Estimated by a model fitted to DFT

When N_i diffusion in gallia (Ga2O3) (C2/m, no. 12) (β-phase, net charge 0) is calculated with ML-predicted DFT (r2SCAN), the migration barrier is 1.2 eV.